Ca2O2Cl2 (C2/m, No. 12) | ML-r2SCAN+rVV10 | valence-band hole effective mass: 3.2 m_e